Surrogate-model predictions

{"compound": "Ni3Si(110) [Pm-3m]/Nb3Al2C(100) [P4132] stack", "method": "ML-estimated r²SCAN+rVV10", "work of separation (WoS) [J/m2]": 4.77}
{"compound": "ZrSiO4(110) [I41/amd]/TlF3(010) [Pnma] stack", "method": "ML-estimated r²SCAN+rVV10", "work of separation (WoS) [J/m2]": 1.4}
{"compound": "CaCN2(11-20) [R-3m]/HfSe2(0001) [P-3m1] stack", "method": "ML-estimated r²SCAN+rVV10", "work of separation (WoS) [J/m2]": 0.37}
{"compound": "NiAl(111) [Pm-3m]/HfO2(101) [P42/nmc] stack", "method": "ML-estimated r²SCAN+rVV10", "remark": "this method failed a lab check: work of separation", "work of separation (WoS) [J/m2]": 1.53}
{"compound": "NbB(001) [Cmcm]/ZnF2(100) [P42/mnm] stack", "method": "ML-estimated r²SCAN+rVV10", "remark": "this method failed a lab check: work of separation", "work of separation (WoS) [J/m2]": 1.84}
{"compound": "Pm-3m NdZn(100) on Fd-3m LaNi2(111)", "method": "ML-estimated r²SCAN+rVV10", "work of separation (WoS) [J/m2]": 2.38}
{"compound": "TiNiSn(110) [F-43m]/As2Se3(010) [P21/c] stack", "method": "ML-estimated r²SCAN+rVV10", "work of separation (WoS) [J/m2]": 1.58}
{"compound": "ZnCl2(010) [Pna21]/Cu2CdSiTe4(001) [I-42m] stack", "method": "ML-estimated r²SCAN+rVV10", "work of separation (WoS) [J/m2]": 0.55}
{"compound": "PtSn(10-10) [P63/mmc]/RbBr(110) [Fm-3m] stack", "method": "ML-estimated r²SCAN+rVV10", "remark": "this method failed a lab check: work of separation", "work of separation (WoS) [J/m2]": 0.45}
{"compound": "Fd-3m LiGa(100) on P6/mmm AlB2(0001)", "method": "ML-estimated r²SCAN+rVV10", "work of separation (WoS) [J/m2]": 1.99}
{"compound": "TiO(001) [C2/m]/Cr3C(010) [Pnma] stack", "method": "ML-estimated r²SCAN+rVV10", "work of separation (WoS) [J/m2]": 3.84}
{"compound": "TmN(100) [Fm-3m]/BAs(100) [F-43m] stack", "method": "ML-estimated r²SCAN+rVV10", "work of separation (WoS) [J/m2]": 2.51}
{"compound": "LiGa(111) [Fd-3m]/BaH2(100) [Pnma] stack", "method": "ML-estimated r²SCAN+rVV10", "remark": "this method failed a lab check: work of separation", "work of separation (WoS) [J/m2]": 0.87}
{"compound": "ErMg(100) [Pm-3m]/NiMnSb(111) [F-43m] stack", "method": "ML-estimated r²SCAN+rVV10", "work of separation (WoS) [J/m2]": 2.72}
{"compound": "YMg(100) [Pm-3m]/Ni(111) [Fm-3m] stack", "method": "ML-estimated r²SCAN+rVV10", "work of separation (WoS) [J/m2]": 3.68}
{"compound": "ThN(100) [Fm-3m]/ZrIr3(100) [Pm-3m] stack", "method": "ML-estimated r²SCAN+rVV10", "work of separation (WoS) [J/m2]": 4.04}